{"compound": "tetragonal La2Pt4InSi3", "space_group": "P-4m2", "method": "ML-DFT (r2SCAN)", "plasma energy [eV]": 4.39}